Machine-learning estimates, not calculations

surrogate HSE06 predicts that Ag substituting for C in the first coordination shell of one P atom in place of a host C atom in 4H-SiC (P63mc) has a neutral complex dissociation energy of 2.26 eV.
surrogate HSE06 predicts that the 1NN complex of the Al-on-In substitution with the Ti-on-In substitution in InGaZnO4 (P2/m) (an ordered alloy) has a binding energy when E_F lies at mid-gap of 0.02 eV.